Rough figures, taken from calculations and perturbed at random

An interstitial H atom in the first coordination shell of the Sc_Hf substitutional defect in monoclinic HfO2 was studied in approximate HSE06 (remark: the host may rearrange around Sc_Hf(+1)), where its complex binding energy with E_F at the host's own trapped hole's level equals -0.21 eV.